Estimates, from a fitted model

# ML-estimated Young's modulus [gigapascals]
Ga₂(FeSi)₃: 239
B₃Pd₂: 209
Ti₄NbAl₃Mo: 184
Si₃Al₄: 111
Cr₃Fe₇: 242
Al4TiO8: 273
Dy₂FeSi₂ (C2/m, monoclinic): 158
Fe₄ZrSi₃ (P4/mmm, tetragonal): 295
Cmcm InBMo: 242
PO (phosphorus monoxide): 27.3
B₅.₇₆Ga₀.₂₄P (R3̄m, rhombohedral): 424
EuIn₄F₈: 33.9
Ti₂H₃N₃O₂: 92
NbPO₄: 113
Nb₀.₄V₀.₆Ru: 211
Zr₀.₈Nb₀.₂C: 436
P63/mmc Mn2.95Ga0.86Si0.14: 163
Al₀.₆₆V₁.₃₄Fe₂: 246
Ta₀.₉₈Ti₀.₉₈Si₂Sb₀.₀₃₆₈Te₀.₀₀₃₂: 271
YB₂C₁.₉₈N₀.₀₂: 244
SrCr₄Ge₈: 141
Al₀.₈Ir₀.₇Co₅.₆₂W₀.₈₈: 307
TiVGaN: 265
Mn₃Ga₀.₇Sn₀.₃C: 183